ML-r²SCAN+rVV10 gives CeK$_2$Br$_5$ (space group C2) an electron band mass of 48 mₑ.
ML-DFT (r2SCAN) predicts that CoKO$_2$ (space group P$\bar{3}$m1) has an electron band mass of 1.62 mₑ.